Estimated by a model fitted to DFT

1. 4H-silicon carbide, defect pair of a vanadium interstitial and Hf incorporated on the Si sublattice: estimated hybrid DFT (HSE06) binding energy (positive if they attract) (Hf_Si(0) + vanadium_i(0) → Hf_Si–vanadium_i(0)) 0.71 eV
2. beta-Ga2O3 [C2/m], vacancy of O next to interstitial Ni: surrogate hybrid DFT (HSE06) binding energy (positive if they attract) (between neutral defects) 0.63 eV
3. monoclinic hafnia, Na–Ti complex (Na_i–Ti_Hf): estimated hybrid DFT (HSE06) binding energy (positive if they attract) (Ti_Hf(-1) + Na_i(+1) → Ti_Hf–Na_i(0)) 0.75 eV
4. monoclinic zirconium dioxide, Zn–B complex (ZnZr–BZr): ML-estimated hybrid DFT (HSE06) binding energy (positive if they attract) (B_Zr(0) + Zn_Zr(0) → B_Zr–Zn_Zr(0)) 1.32 eV
5. InGaZnO4 (IGZO) [P2/m], vacancy–Nb complex (VGa–NbGa), ordered mixed crystal: ML-estimated hybrid DFT (HSE06) binding energy (positive if they attract) (Nb_Ga(+2) + v_Ga(-2) → Nb_Ga–v_Ga(0)) 2.29 eV
6. wurtzite GaN [P63mc], interstitial C next to interstitial Li: ML-predicted hybrid DFT (HSE06) binding energy (positive if they attract) (C_i(0) + Li_i(+1) → C_i–Li_i(+1)) 0.61 eV
7. beta-silicon nitride [P63/m], Y–C complex (YSi–CSi): ML-predicted hybrid DFT (HSE06) binding energy (positive if they attract) (Fermi level at mid-gap) 0.95 eV
8. sapphire (aluminum oxide), Si–Cl complex (SiO–ClO): ML-predicted hybrid DFT (HSE06) binding energy (positive if they attract) (Fermi level at the valence band's top) -1.87 eV
9. ceria (cerium dioxide) [Fm-3m], Sc–Ga complex (ScCe–GaCe): ML-estimated hybrid DFT (HSE06) binding energy (positive if they attract) (Ga_Ce(-1) + Sc_Ce(+1) → Ga_Ce–Sc_Ce(0)) 0.89 eV
10. α-quartz SiO2 [P3221], Al on Si's site next to Y on Si's site: surrogate hybrid DFT (HSE06) binding energy (positive if they attract) (Fermi level at the valence band's top) 1.26 eV
11. diamond (carbon), Sc–Be complex (ScC–BeC): surrogate hybrid DFT (HSE06) binding energy (positive if they attract) (Be_C(0) + Sc_C(+1) → Be_C–Sc_C(+1)) 5.74 eV
12. 2H-WSe2 [P63/mmc], Na on W's site next to P on Se's site: ML-hybrid DFT (HSE06) binding energy (positive if they attract) (between neutral defects) 1.06 eV
13. h-BN [P63/mmc], C on B's site next to interstitial Fe: ML-predicted hybrid DFT (HSE06) binding energy (positive if they attract) (Fermi level at the valence band's top) -1.81 eV
14. MgO (magnesia) [Fm-3m], Zr–Mg complex (ZrMg–MgO): ML-estimated hybrid DFT (HSE06) binding energy (positive if they attract) (Mg_O(+2) + Zr_Mg(+2) → Mg_O–Zr_Mg(+4)) -1.06 eV
15. rutile stannic oxide, In–Ca complex (InSn–CaSn): ML-predicted hybrid DFT (HSE06) binding energy (positive if they attract) (Ca_Sn(0) + In_Sn(-1) → Ca_Sn–In_Sn(-1)) 0.51 eV
16. rhombohedral perovskite LAO, Y–Ta complex (YLa–TaLa): ML-estimated hybrid DFT (HSE06) binding energy (positive if they attract) (Ta_La(0) + Y_La(0) → Ta_La–Y_La(0)) 0.08 eV